Estimated by a model fitted to DFT

With estimated hybrid DFT (HSE06), we obtain for a Mo-on-Hf substitution complexed with a C-on-O substitution (Mo_Hf–C_O) in monoclinic HfO2 (space group P21/c) (remark: shallow levels aren't counted) an ε(+4/+3) − E_v of 2.32 eV.
Calculations on a Ga-on-Si substitution complexed with a Ca-on-C substitution (Ga_Si–Ca_C) in 4H-SiC (space group P63mc) with ML-predicted hybrid DFT (HSE06) (remark: shallow levels aren't counted) yield an ε(+2/+1) − E_v of 0.71 eV.
With ML-estimated hybrid DFT (HSE06), we obtain for C on Al's site next to Sr on Al's site in θ-Al2O3 (space group C2/m) (remark: shallow levels aren't counted) an ε(+2/+1) − E_v of 0.43 eV.